All results below come from a machine-learned surrogate that estimates what the named method would give; none is a calculation or measurement. Some random noise has been added.

For the interface between Rh(111) and fluorite-type ThO2(111) containing S at an areal density of 9.2 nm^-2 (remark: not checked against measurements), we find the estimated r2SCAN relaxed work of adhesion to be about 0.22 J/m².
Question: For Ge at a site normally held by Ga and the H-on-O substitution on neighbouring sites in β-Ga2O3 (remark: all defects neutral), what is the binding energy in estimated HSE06? Answer: about 1.33 eV.
Method: estimated r2SCAN; property: segregation energy (minimum dopant energy over interface sites minus its energy within the semiconductor); structure: the Mn interstitial at the plane of contact between YGe (CrB type) and Si(111) (remark: an idealized interface); value: -1.8 eV.
For Se on the Si sublattice at the interface of ZrC (rock salt) on Si(111) (remark: an idealized interface), the interface segregation energy (referenced to the dopant inside the semiconductor, negative if the best interface site attracts it) expected from estimated r2SCAN is about -2.78 eV.
The estimated r2SCAN result for the best-site segregation energy of Te at a site normally held by Si at an interface site in the amorphous Ta0.9Nb0.1O2.5/Si(001) stack (remark: an idealized interface; a learned potential made the glass) is -1.62 eV.
For the association energy (energy released on pairing, with all species neutral) of the B_i defect and a single Bi atom replacing S side by side in zinc-blende ZnS, estimated HSE06 yields about 3.1 eV.
The predicted interface segregation energy (lowest-energy interface site minus semiconductor bulk site) for an extra Fe atom between lattice sites at an interface site in the LaGe/Si(111) stack (remark: an idealized interface), using estimated r2SCAN, is -1.4 eV.
For a layer of V(110) on a substrate of TiO2(100) (rutile structure) with an amount of Cl equivalent to 1/4 ML sandwiched between them (remark: this method failed a lab check: a work of adhesion's change between two substrates), the film-substrate work of separation (including relaxation, with the impurity remaining on the surface where it is more stable) expected from estimated r2SCAN+rVV10 is 1.76 J/m².
For the 1NN complex of an extra Au atom between lattice sites with substitutional Ga on the Al site in zinc-blende AlAs, we find the estimated HSE06 neutral-pair binding energy (positive when the pair is more stable than its separate neutral parts) to be about 0.28 eV.
[estimated r2SCAN+rVV10] The work of separation after relaxation for Pt(111)/LiCl(110) (rock salt structure) with Al impurities at 1.2e15 cm⁻² between film and substrate (remark: this method failed a lab check: a work of adhesion's change between two substrates) is 0.65 J/m2.
The estimated HSE06 number for the defect-defect binding energy of Au at an interstitial site with the vanadium interstitial as its nearest neighbour in fluorite CaF2 (remark: all defects neutral) is 2.1 eV.
The estimated r2SCAN prediction for the impurity-modified work of separation of the NiAl(110)-on-C40-type VSi2(11-21) interface carrying 4.8 atoms/nm² of Mn (remark: not checked against measurements) is 2.6 J/m2.
The estimated HSE06 result for the neutral-interstitial binding energy of the W_i defect trapped by a single SV defect in silicon is about 2.4 eV.
The estimated r2SCAN prediction for the interfacial segregation energy (energy at the preferred interface site, taking the semiconductor interior as zero) of substitutional Se at the interface of Ge(110) with an overlayer of RhSi (FeSi type) (remark: an idealized interface) is about -2.0 eV.
The interfacial segregation energy that estimated r2SCAN assigns to one Hf atom in an interstitial position placed at the Sn-on-Ge(001) interface (remark: an idealized interface) is about -2.3 eV.
If estimated r2SCAN is used for the Ag(111)/SiO2(001) (α-cristobalite structure) junction incorporating 2.8 atoms/nm² of S (remark: not checked against measurements), the resulting relaxed work of separation is 1.4 J/m2.
For the complex formed when an extra vanadium atom between lattice sites joins a complex of one vacancy and three Zn on adjoining lattice sites in silicon, estimated HSE06 gives the neutral-interstitial binding energy as 1.7 eV.
